Approximate values: calculated results with some random noise added.

[approximate HSE06 (VASP, unrelaxed)] The ΔΦBn for S for Si in the film (site 1, with 3 Ge and 1 Si as neighbours) at a contact of amorphous Ti0.50(Si,Ge)0.50 on Si0.5Ge0.5, wide sample 1 is about -0.38 eV.
For a system consisting of substitutional B on Si site 4 of plane 4, with 4 Si nearest neighbors, in sample 14 of an amorphous Ti0.50Si0.50 contact to Si, the approximate r2SCAN (VASP, relaxed) ΔΦBn is 0.4 eV.
Using approximate r2SCAN (Ansatz, unrelaxed, k points: 2), we find that the ΔΦBn for substitutional As on Si site 8 (6 Ti and 2 Si neighbors) in the film of the amorphous Ti0.62Si0.38/Si contact (sample 1) is about -0.06 eV.
The approximate HSE06+SOC result for the ΔΦBn of the In-doped a-Ti0.62(Si,Ge)0.38/Si0.5Ge0.5 contact (sample 3, dopant on Ge site 3 in plane 1, next to 3 Ti, 1 Ge and 2 Si) is about -0.12 eV.
As for B_Si at the a-Ti0.50Si0.50/Si contact (sample 16, plane 2, site 2, neighbours: 1 Ti, 3 Si), the ΔΦBn with approximate HSE06 (Ansatz, unrelaxed, k points: 2) comes out at about 0.11 eV.
If you need the ΔΦBn for As_Si at the a-Ti0.50Si0.50/Si contact (sample 26, plane 2, site 2, neighbours: 1 Ti, 4 Si), approximate r2SCAN (VASP, relaxed) gives about -0.1 eV.
Approximate HSE06+SOC predicts the ΔΦBn for Al substituting for Ge in the amorphous Ti0.50(Si,Ge)0.50 contact film on Si0.5Ge0.5 (site 15 with 6 Ti, 1 Ge and 1 Si neighbors, wide sample 3) to be -0.15 eV.
